Estimated by a model fitted to DFT

crystal & symmetry & system & functional & remark & result \\
\hline
ferroelectric orthorhombic hafnia & - & pair made of a Hf-site vacancy and a N interstitial defect & estimated HSE & shallow levels aren't counted & transition level ε(+/-) measured down from the CBM 4.05 eV \\
gallium(III) nitride & - & pair made of a Cd atom occupying a Ga lattice site and a Na atom occupying a Ga lattice site & surrogate HSE & shallow levels aren't counted & transition level ε(0/-) measured down from the CBM 2.44 eV \\
sapphire (aluminum oxide) & - & pair made of a Te atom occupying an O lattice site and a C interstitial defect & ML-estimated HSE & shallow levels aren't counted & transition level ε(0/-) measured down from the CBM 2.74 eV \\
carbon & Fd-3m & pair made of Li at a substitutional site and a C interstitial & ML-predicted HSE & shallow levels aren't counted & transition level ε(-/2-) measured down from the CBM 0.88 eV \\